Estimates for ideal, clean interfaces

{"formula": "Sr3BiN (110) on CuCl (110)", "xc": "estimated r2SCAN+rVV10", "work of separation W_sep [J/m^2]": 1.11}
{"formula": "V2AlC (0001) on TiB2 (10-11)", "xc": "estimated r2SCAN+rVV10", "work of separation W_sep [J/m^2]": 4.91}
{"formula": "V2C (010) on YPd3 (111)", "xc": "estimated r2SCAN+rVV10", "work of separation W_sep [J/m^2]": 3.53}
{"formula": "YH2 (111) on In (001)", "xc": "estimated r2SCAN+rVV10", "work of separation W_sep [J/m^2]": 1.31}
{"formula": "Pd3Sn (111) on tetragonal YSi2 (001)", "xc": "estimated r2SCAN+rVV10", "work of separation W_sep [J/m^2]": 2.71}
{"formula": "Ti5Te4 (110) on MgSiN2 (010)", "xc": "estimated r2SCAN+rVV10", "remark": "this method failed a lab check: work of separation", "work of separation W_sep [J/m^2]": 1.06}
{"formula": "Cmc21 BaMgF4(010) on I-42d CuInSe2(110)", "xc": "estimated r2SCAN+rVV10", "work of separation W_sep [J/m^2]": 0.52}
{"formula": "Pm-3m Pd3Sn(111) on P63/mmc ZrNi3(10-11)", "xc": "estimated r2SCAN+rVV10", "work of separation W_sep [J/m^2]": 3.42}
{"formula": "TiPtGe (100) on NaBr (100)", "xc": "estimated r2SCAN+rVV10", "work of separation W_sep [J/m^2]": 0.8}
{"formula": "R-3m Bi4Se3(0001) on Pnma Ni2Ge(101)", "xc": "estimated r2SCAN+rVV10", "work of separation W_sep [J/m^2]": 1.25}
{"formula": "GdScO3 (001) on CaCN2 (11-20)", "xc": "estimated r2SCAN+rVV10", "work of separation W_sep [J/m^2]": 1.55}
{"formula": "TiW (100) [bcc (100)] on AuZn (100)", "xc": "estimated r2SCAN+rVV10", "work of separation W_sep [J/m^2]": 4.14}